ML estimates for materials that may not exist.

When Na2SrNiV2O8 (space group I-4) is calculated with ML-r2SCAN+U shifted to the HSE06 gap, the refractive-index anisotropy at 589 nm is 0.0230.
When C5H8N4OS (space group P2_1/c, no. 14) is calculated with ML-r2SCAN+rVV10 shifted to the HSE06 gap, the refractive-index anisotropy at 589 nm is 0.32.
We ran ML-r2SCAN+rVV10 shifted to the HSE06 gap on C12 K8 Np2 O5 (space group P6_3/m, no. 176) and found that its refractive-index anisotropy at 589 nm is 0.35.
When Ba1 Eu1 F4 (space group P2_1/m, no. 11) is calculated with ML-r2SCAN shifted to the HSE06 gap, the refractive-index anisotropy at 589 nm is 0.026.
We ran ML-r2SCAN+rVV10 shifted to the HSE06 gap on C10H17NO (space group P-1, no. 2) and found that its refractive-index anisotropy at 589 nm is 0.152.
When HfGe2F8 (space group C2/m) is calculated with ML-r2SCAN+rVV10 shifted to the HSE06 gap, the refractive-index anisotropy at 589 nm is 0.066.
When Sc2Ni2SnTe (space group P-4m2) is calculated with ML-r2SCAN+rVV10 shifted to the HSE06 gap, the refractive-index anisotropy at 589 nm is 0.107.
We ran ML-r2SCAN+U+rVV10 shifted to the HSE06 gap on TaNbAl2Fe2Br16 (space group C2/m) and found that its refractive-index anisotropy at 589 nm is 0.172.